ML-r²SCAN gives a neutral vanadium vacancy in VCo2NiPt2 (space group No. 65) (μ_V at the V-rich limit) a formation energy E_f of 2.5 eV. ML-r2SCAN+rVV10 gives a neutral Sb vacancy in KSb2O4(PO4) (space group C2/m) (Sb-rich) a formation energy E_f of 10.6 eV.